Surrogate-model predictions

HfO2 (Pca21), Sc substituting for Hf in the first coordination shell of a single Si atom replacing O; estimated HSE06; energy gain upon Sc_Hf(-1) + Si_O(+2) → Sc_Hf–Si_O(+1) 0.94 eV
4H-SiC, Ni atom at an interstitial site beside a Mg atom occupying a Si site; ML-predicted HSE06; E_B (neutral) 2.37 eV
α-Al2O3, complex of a Sn_Al substitution and a Cu_i interstitial; ML-predicted HSE06; complex binding energy for total charge +3 -0.9 eV
monoclinic ZrO2, nearest-neighbour configuration of one Al atom in place of a host Zr atom and Ag at a site normally held by Zr; ML-estimated HSE06; charge-conserving binding energy for Ag_Zr(-2) + Al_Zr(-1) → Ag_Zr–Al_Zr(-3) 0.35 eV
wurtzite AlN, extra Na atom between lattice sites with the Cl_i defect as its nearest neighbour; ML-predicted HSE06 (remark: shallow levels aren't counted); +1/0 thermodynamic level (from VBM) 2.71 eV
wurtzite GaN (P63mc), Te on N's site next to interstitial Fe; surrogate HSE06; pair binding energy (Te_N(+1) + Fe_i(0) → Te_N–Fe_i(+1)) 0.27 eV